1. Pt$_{3}$NiHf$_{2}$ (space group Pmmm, no. 47), neutral Ni vacancy (VNi), under nickel-rich conditions: ML-r2SCAN ΔE$_{f}$ 1.3 eV
2. Ta$_{2}$Ba$_{4}$O$_{9}$ (space group P6$_{3}$/m, no. 176), F-for-O substitution (FO): ML-HSE06 (remark: further charges may be stable) (0/+) CTL above the VBM 4.7 eV
3. LaCoAl (space group P21/c): ML-r2SCAN ΔH$_{f}$ -0.3 eV/atom
4. CoZn13 on c-BN(001): ML-r²SCAN with HSE06 band edges (remark: this method failed a lab check) φ$_{Bn}$ 3.2 eV
5. CoAl (space group C2/m), (40-1) surface: ML-RPBE surface energy γ 1.9 J/m²
6. A15 tungsten, dilute limit of Si doping: ML-r2SCAN solution energy relative to the elemental solute 0.2 eV
7. spinel Sc$_{2}$MnSe$_{4}$: ML-HSE06 estimated electronic band gap 1.9 eV
8. Nb3B4 (space group Immm), neutral Nb vacancy, Nb-rich: ML-r2SCAN ΔE$_{f}$ 3.1 eV
9. Ag(111)/Pr$_{2}$O$_{2}$Te(103): ML-r²SCAN+rVV10 with HSE06 band edges (remark: this method failed a lab check; 4f levels left out) φ$_{Bn}$ 1.1 eV
10. Fm-3m MgO(100) on Fm-3m SrCl2(110): ML-r²SCAN+rVV10 (remark: this method failed a lab check) work of separation 0.4 J/m²
11. FeMnGe$_{2}$ (space group P2$_{1}$, no. 4): ML-r2SCAN ħω_p 2.4 eV
12. ZnN (space group P63mc): ML-r2SCAN orientation-averaged linear expansion coefficient α(300 K) 7 ×10⁻⁶ K⁻¹
13. zinc (Zn) (space group Fm-3m, no. 225), dilute limit of Cr doping: ML-r2SCAN solution energy relative to the elemental solute 0.3 eV
14. La6Ga9AgAu2 (space group I4/mmm): ML-HSE06 estimated electronic band gap 0.0 eV
15. Pt$_{3}$Pd$_{9}$Sr (space group C2/m, no. 12): ML-r2SCAN ħω_p 3.4 eV
16. CdHgMg$_{2}$S$_{4}$ (space group I-42m, no. 121), Li-for-Hg substitution (LiHg): ML-r²SCAN with HSE06 band edges (remark: further charges may be stable) (-/0) CTL above the VBM 0.6 eV
17. glassy Al$_{19.6}$Si$_{15.3}$Ta$_{1.5}$O$_{63.6}$: ML-r2SCAN (remark: a learned potential made the glass) energy of formation per atom -3.0 eV/atom
18. ZnPtMgSr (space group R3m, no. 160): ML-r2SCAN compression modulus 51 GPa
19. Ag$_{6}$Mg$_{5}$Ge (space group Pm, no. 6), neutral Ge vacancy (VGe), under germanium-rich conditions: ML-r2SCAN ΔE$_{f}$ 0.5 eV
20. SnAgFe (space group P6$_{3}$mc, no. 186): ML-PBEsol+SOC electron-phonon resistivity at 300 K 57 uOhm cm
21. AlNiNb (space group F-43m, no. 216), interstitial Ni (Ni$_{i}$), optimal growth conditions for forming the defect: ML-r²SCAN+rVV10 with HSE06 band edges (remark: further charges may be stable) defect formation energy at mid-gap 1.9 eV
22. glassy Hf$_{22.4}$Mg$_{6.8}$P$_{3.2}$Bi$_{3.2}$O$_{64.4}$: ML-r²SCAN with HSE06's shift (remark: a learned potential made the glass; this method failed a lab check) estimated Tauc bandgap E$_{g}$ 4.8 eV
23. C$_{12}$H$_{8}$CuAtN$_{4}$ (space group P-1, no. 2): ML-r²SCAN+rVV10 hole effective mass 7 m_e
24. SnK$_{4}$Se$_{4}$ (space group Pnma, no. 62): ML-TASK estimated electronic band gap 3.2 eV
25. Tm6SeS12 (space group R-3): ML-r2SCAN (remark: without LO-TO splitting) highest phonon wavenumber at q = 0 (without LO–TO splitting) 368 cm^-1
26. largely disordered Sc3Mo on amorphous SiO2: ML-r2SCAN (remark: a learned potential made the glass; this method failed a lab check) EWF 3.2 eV
27. hexagonal C(0001)/BaZrO$_{3}$(100): ML-r²SCAN+rVV10 (remark: this method failed a lab check) work of separation 0.4 J/m²
28. melt-quenched amorphous titanium-cobalt-boron (61 at.% Ti, 19 at.% Co and 20 at.% B): ML-r2SCAN (remark: a learned potential made the glass) ΔE$_{form}$ -0.2 eV/atom
29. melt-quenched amorphous cobalt-iron-boron (42 at.% Co, 27 at.% Fe and 31 at.% B): ML-r2SCAN (remark: a learned potential made the glass; the modulus is about 15% above a fully relaxed glass's) Young's modulus 206 GPa
30. RhPtPd$_{8}$Zr$_{10}$ (space group Cmcm, no. 63): ML-r2SCAN ΔH$_{f}$ -0.7 eV/atom
31. silver (Ag) (space group Fm-3m, no. 225), dilute limit of Rh doping: ML-r2SCAN solution energy relative to the elemental solute 0.8 eV
32. SnZnCu$_{2}$O$_{4}$ (space group Pbcn, no. 60), temperature: 300 K: ML-r²SCAN+rVV10 isotope-pure lattice thermal conductivity (LTC) 10 W/m-K